Ti3Pd2Ag intermetallic in P4/mmm, #123 by ML-DFT (r2SCAN) → least unscreened plasma energy over polarisations 3.94 eV
YPt2Zn intermetallic in R-3m, #166 by ML-DFT (r2SCAN) → least unscreened plasma energy over polarisations 3.77 eV
Ta2Ga2C in P63/mmc by ML-DFT (r2SCAN) → least unscreened plasma energy over polarisations 2.25 eV
platinum zinc silicide Pt2ZnSi in P21/m, #11 by ML-DFT (r2SCAN) → least unscreened plasma energy over polarisations 4.43 eV
CaTiMnPt intermetallic in P31m, #157 by ML-DFT (r2SCAN) → least unscreened plasma energy over polarisations 1.46 eV
Ag12GaInPd2Rh2 in C2/m, #12 by ML-DFT (r2SCAN) → least unscreened plasma energy over polarisations 4.35 eV
BaSr4Mg2Ge in Pmm2 by ML-DFT (r2SCAN) → least unscreened plasma energy over polarisations 1.35 eV
Ir3In2Hg4 intermetallic in Fmmm, #69 by ML-DFT (r2SCAN) → least unscreened plasma energy over polarisations 3.09 eV